Machine-learning estimates, not calculations

{"compound": "silicon", "system": "interstitial Li next to interstitial Li", "method": "ML-HSE06", "defect-pair binding energy for Li_i(+1) + Li_i(+1) + 2 e⁻ → Li_i–Li_i(0) [eV]": -0.03}
{"compound": "monoclinic HfO2", "system": "extra, interstitial Mn atom beside a Cu_i interstitial", "method": "ML-estimated HSE06", "fixed-charge binding energy for Cu_i(+1) + Mn_i(+1) → Cu_i–Mn_i(+2) [eV]": 0.28}
{"compound": "3C-SiC", "system": "nearest-neighbour pair of the C_Si substitutional defect and the Ga_Si substitutional defect", "method": "ML-predicted HSE06", "neutral complex dissociation energy [eV]": 0.25}
{"compound": "β-Si3N4", "system": "Sc on Si's site next to Ta on Si's site", "method": "estimated HSE06", "binding energy (positive if they attract) (Fermi level at mid-gap) [eV]": 0.73}